Surrogate-model predictions

Crystal & Space group & System & Functional & Remark & Result \\
\hline
MgO & Fm-3m & complex of O in place of one Mg atom and an extra, interstitial Cl atom & surrogate HSE06 & shallow levels aren't counted & transition level for -2/-3 relative to the VBM 5.47 eV \\
4H-SiC & - & nearest-neighbour pair of the Sb-on-Si substitution and the Au_Si substitutional defect & estimated HSE06 & shallow levels aren't counted & 0/-1 charge-state transition energy above the VBM 1.51 eV \\
monoclinic HfO2 & - & W-on-Hf substitution adjacent to the Ti-on-Hf substitution & estimated HSE06 & shallow levels aren't counted & transition level above valence band (-1/-2) 5.08 eV \\
rutile GeO2 & - & Be at a Ge site paired with Sb at a Ge site & ML-HSE06 & shallow levels aren't counted & transition level above valence band (+1/0) 0.5 eV \\
sapphire (Al2O3) & - & Fe on Al's site next to interstitial Co & ML-HSE06 & shallow levels aren't counted & ε(-2/-3) − E_V 7.86 eV \\
α-quartz SiO2 & P3221 & Al on Si's site next to interstitial O & surrogate HSE06 & shallow levels aren't counted & transition level above valence band (+1/0) 1.15 eV \\
zinc-blende InP & - & Cl on the P sublattice and Si at a site normally held by In side by side & ML-HSE06 & shallow levels aren't counted & +3/+1 thermodynamic level (from VBM) 0.6 eV \\
HfZrO4 & Pc & empty O lattice site directly beside Be on the Zr sublattice, an ordered alloy & ML-predicted HSE06 & shallow levels aren't counted & ε(-2/-4) above the valence band maximum 5.47 eV \\
bixbyite In2O3 & - & nearest-neighbor pair of sulfur substituting for oxygen and aluminum on the indium site & estimated HSE06 & shallow levels aren't counted & +4/+2 level, VBM-referenced 1.01 eV \\
monoclinic ZrO2 & P21/c & Ti on Zr's site next to interstitial Be & ML-predicted HSE06 & shallow levels aren't counted & -1/-2 charge-state transition energy above the VBM 5.16 eV \\
h-BN & P63/mmc & Sn on B's site next to interstitial Cr & ML-predicted HSE06 & shallow levels aren't counted & ε(+3/+2) − E_V 0.69 eV \\
wurtzite GaN & - & C_Ga-Ga_i pair & ML-HSE06 & shallow levels aren't counted & (+2/+1) level measured from the valence band maximum 2.48 eV \\
diamond & - & beryllium atom occupying a carbon site paired with a nitrogen interstitial & surrogate HSE06 & shallow levels aren't counted & -1/-2 thermodynamic level (from VBM) 5.08 eV \\
β-Si3N4 & P63/m & Ca_Si-Ge_Si complex & ML-HSE06 & shallow levels aren't counted & ε(-2/-4) referenced to the valence band edge 5.38 eV \\
A-La2O3 & - & interstitial sodium beside an extra, interstitial chromium atom & estimated HSE06 & shallow levels aren't counted & thermodynamic charge transition level (+5/+4) from the valence band 1.25 eV \\
zinc-blende ZnTe & - & P on the Te sublattice adjacent to one Hf atom in place of a host Zn atom & surrogate HSE06 & shallow levels aren't counted & transition level for +1/-1 relative to the VBM 1.79 eV \\
zinc-blende GaAs & - & nearest-neighbour configuration of Fe on the Ga sublattice and the C_Ga substitutional defect & estimated HSE06 & shallow levels aren't counted & position of the +1/0 level above the VBM 0.18 eV \\
ZrSiO4 & I41/amd & Be substituting for Si next to an extra, interstitial Cu atom & ML-estimated HSE06 & shallow levels aren't counted & transition level for -1/-3 relative to the VBM 6.35 eV \\
rhombohedral perovskite LaAlO3 & - & nearest-neighbour configuration of one Be atom in place of a host La atom and the Ca-on-La substitution & ML-HSE06 & shallow levels aren't counted & transition level for -1/-2 relative to the VBM 0.84 eV \\
monoclinic Ga2O3 & - & Mo on Ga's site next to Si on Ga's site & ML-predicted HSE06 & shallow levels aren't counted & ε(+2/+1) above the valence band maximum 2.81 eV \\
cubic Y2O3 & Ia-3 & 1NN complex of a single Ba atom replacing Y with La on the Y sublattice & ML-HSE06 & shallow levels aren't counted & location of ε(0/-1) above the valence band edge 0.84 eV \\
diamond cubic silicon & - & defect pair of vanadium in an interstitial position and a Ge substitutional & surrogate HSE06 hybrid DFT & shallow levels aren't counted & (+/0) CTL above the VBM 1.01 eV \\
wurtzite AlN & - & Zn substituting for Al beside In replacing an Al atom & ML-HSE06 & shallow levels aren't counted & E(+1/0) − E_VBM 0.11 eV \\
ceria (CeO2) & - & Be atom at an interstitial site paired with a F_i interstitial & ML-predicted HSE06 & shallow levels aren't counted & thermodynamic +1/-1 level above the valence band 3.3 eV \\